Estimated by a model fitted to DFT

crystal  functional  remark  result
La(001)–TiO2-terminated SrTiO₃(001) (cubic perovskite type) interface  ML-r2SCAN+rVV10  this method failed a lab check: a work of adhesion's change between two substrates  work of interfacial separation per unit area 2.6 J/m²
ScGe(010) covered by NbAu₂(10-10)  ML-r2SCAN+rVV10  -  interface separation energy 2.98 J/m²
Ba₂ZrO₄(001) covered by CrSi₂(10-10)  ML-r2SCAN+rVV10  -  interface separation energy 1.86 J/m²
Pt(100) covered by TiB(001)  ML-r2SCAN+rVV10  -  interface separation energy 5.67 J/m²
P-3m1 Pd3P2S8(0001) on F-43m GaP(111)A  ML-r2SCAN+rVV10  -  interface separation energy 0.27 J/m²
R-3m B13C2(01-12) on Pm-3m TiIr3(100)  ML-r2SCAN+rVV10  -  interface separation energy 5.72 J/m²
SrNiF₆(11-20) covered by Pt₃Te₄(0001)  ML-r2SCAN+rVV10  this method failed a lab check: work of separation  interface separation energy 0.63 J/m²
P-4m2 CdZnTe2(001) [zincblende (100)] on P42/mnm MgH2(110)  ML-r2SCAN+rVV10  -  interface separation energy 0.57 J/m²